ML-DFT (r2SCAN) predicts that a stack with a mixed oxide of scandium (75%) and strontium (25%) between amorphous SiO<sub>2</sub> and amorphous HfO<sub>2</sub> (remark: a learned potential made the glass; this method failed a lab check; the HfO2 is largely crystalline) has a ΔV<sub>th</sub> of -0.45 V.
ML-HSE06 + SOC predicts that Ge/Zn0.8125Mg0.1875Se on Si0.75Ge0.25(001) (remark: this method failed a lab check) has a valence band offset ΔE<sub>v</sub> (positive if lower in Zn<sub>0.8125</sub>Mg<sub>0.1875</sub>Se) of 1.7 eV.
ML-r2SCAN+rVV10 gives tetragonal barium tungstate (001)/cubic cadmium sulfide (100), fit 2 (remark: this method failed a lab check) a work of interfacial separation of 0.7 J/m².
ML-DFT (r2SCAN) predicts that NiRh<sub>3</sub>Zn<sub>2</sub> in #65 has an estimated VBM–CBM gap of 0.0 eV.
ML-DFT (r2SCAN) predicts that Hg<sub>3</sub>(AsO<sub>4</sub>)Cl in #198 has an estimated VBM–CBM gap of 2.5 eV.
ML-hybrid DFT (HSE06) gives interstitial Li (Li<sub>i</sub>) in CsNa<sub>5</sub>Te<sub>3</sub> in #136 (remark: further charges may be stable) a (+1/0) charge transition level above the VBM of 2.6 eV.
ML-DFT (r2SCAN) predicts that Ba<sub>2</sub>Ho<sub>2</sub>Zn<sub>8</sub>O<sub>13</sub> (100) in #8 has a specific surface energy of 1.0 J/m².
ML-HSE06 + SOC predicts that In0.9375Ga0.0625P/Cd0.8125Mg0.1875S0.5625Se0.4375 on InP(001) (remark: this method failed a lab check) has a valence band offset ΔE<sub>v</sub> (positive if lower in Cd<sub>0.8125</sub>Mg<sub>0.1875</sub>S<sub>0.5625</sub>Se<sub>0.4375</sub>) of 0.8 eV.
ML-DFT (r2SCAN) gives a neutral vacant N site (VN) in BaTb<sub>4</sub>Ge<sub>6</sub>S<sub>3</sub>N<sub>10</sub> in #12 (N-rich) a formation enthalpy of 2.0 eV.
ML-r2SCAN+rVV10 with HSE06 band edges predicts that hexagonal boron nitride (0001) on orthorhombic iron diphosphide (010) has a valence band offset ΔE<sub>v</sub> (positive if lower in FeP<sub>2</sub>) of -0.6 eV.
ML-r2SCAN+U+rVV10 gives KCuFe<sub>2</sub>Br<sub>8</sub> in #147 an effective mass of electrons of 10 mₑ.
ML-DFT (r2SCAN) predicts that Cd<sub>3</sub>Al<sub>3</sub>NbSi<sub>2</sub>O<sub>14</sub> in #150 (remark: without LO-TO splitting) has a top zone-centre optical mode of 1029 cm-1.